Estimates, from a fitted model

# ML-estimated energy gap [eV]
Ba4Sb2.95Ge0.05S8Cl, 2.10
RbYHgS3, 3.13
Ag2NaBO3, 2.71
Al0.9Ga0.1As0.65Sb0.35, 1.70
Na10Si2W2O15, 4.02
Cu2Sb11O30, 2.81
Bi0.98Y0.02FeO3, 2.27
Li7V0.8Sc0.2N4, 2.57
Ga0.15Al0.85P (F-43m), 2.46
Sc4(GeS4)3, 2.26
Sr0.87Ni0.13O, 3.25
RbMgTa3O9, 4.16
Zn0.06Cd0.94Se, 1.76
Cu2HgSnS0.69Se3.31, 0.66
rhombohedral Ba3ErRhO6 (R-3c), 2.32
hexagonal CsSnAs (P63mc), 0.62